Estimates, from a fitted model

Columns: ML-estimated elastic constant C11 [GPa]; ML-estimated formation enthalpy [eV/atom]; ML-estimated highest phonon frequency [cm⁻¹]
SiZn$_{2}$, 140 -0.06 263
B$_{2}$MnPt$_{2}$, 290 -0.30 677
Ta$_{2.95}$Ge$_{0.05}$Sn$_{0.9}$, 280 -0.12 199
Mo0.5V0.5, 370 -0.12 287
LaAl$_{0.9}$Fe$_{0.1}$O$_{3}$, 320 -3.60 756
Dy$_{2}$Hf$_{2}$In$_{2}$O$_{9}$Se, 240 -3.10 700
KNbTe3 (Pm-3m), 49 -0.70 218
MgSmSn, 110 -0.67 248
Bi$_{3}$Na$_{2}$O$_{13}$Ta$_{3}$, 130 -2.31 900
Ti0.17V0.83, 190 -0.04 290
Sr5H2Au6F26, 60 -2.33 903
Nd$_{0.8}$Eu$_{0.2}$, 40 -0.03 112
LiPrS$_{8}$W$_{3}$, 130 -1.16 476
Al$_{3}$I (Fm-3m, No. 225), 69 -0.23 334
MnNb (Im-3m, No. 229), 300 -0.15 244
BrMo, 47 -0.44 287